Surrogate-model predictions

At the estimated DFT-r2SCAN level, Br migration by the vacancy mechanism in ZrSiO4 in I41/amd (zircon-type, on O's site, paired with a vacancy of O, charge +3) shows a migration barrier of 2.69 eV.
At the estimated DFT-HSE06 level, interstitial Be next to interstitial Ni in diamond cubic Si in Fd-3m (remark: shallow levels aren't counted) shows a transition level above valence band (+2/0) of 0.41 eV.
According to ML-DFT-HSE06, a Sc dopant on an In site neighboring a Si dopant on an In site in CuAu-I ordered In0.5Ga0.5As in P-4m2, no. 115 (an ordered alloy) has a binding energy (positive if they attract) (Sc_In(0) + Si_In(+1) → Sc_In–Si_In(+1)) of -0.02 eV.
According to ML-predicted DFT-HSE06, a Ga dopant on an Al site neighboring a La dopant on an Al site in alpha-Al2O3 in R-3c, no. 167 (remark: shallow levels aren't counted) has a transition level above valence band (+1/0) of 0.87 eV.